Properties predicted by machine learning (not calculations).

Q: What does ML-vdW-DF3-opt2 give for trigonal Cu2N2H6Te (P-3m1)?
A: The predicted lowest direct bandgap is 1.0 eV.

Task: estimate the ML-r2SCAN with HSE06 band edges result for a substitutional Sn impurity at the As site in boron subarsenide (B6As) (optimal growth conditions for forming the defect) (remark: further charges may be stable).
Answer: ΔEf(q = -1) with the Fermi energy at the VBM 3.5 eV